Estimates from a network trained on simulations for possibly hypothetical materials (not calculations)

Within ML-r2SCAN+U, the (0001) surface plane of GeO$_{3}$Ti (space group R-3) is found to have an ionization energy of 5.72 eV.